Surrogate-model predictions

Q: What does ML-predicted HSE06 give for Au at a C site paired with Ni on the C site in 4H-SiC [P63mc] (remark: shallow levels aren't counted)?
A: The (0/-1) level measured from the valence band maximum is 1.64 eV.

Task: estimate the ML-HSE06 result for the Ba_Zr-Co_i pair in monoclinic ZrO2 (remark: shallow levels aren't counted).
Answer: transition level above valence band (0/-1) 3.1 eV